{"compound": "SrAl2Ti2O8", "space_group": "P-3, No. 147", "method": "ML-r²SCAN shifted to the HSE06 gap", "Abbe coefficient": 42.7}